Pd in W at 700 K
functional: ML-r2SCAN
free energy change per solute atom on segregation from the bulk to grain boundaries: -1.49 eV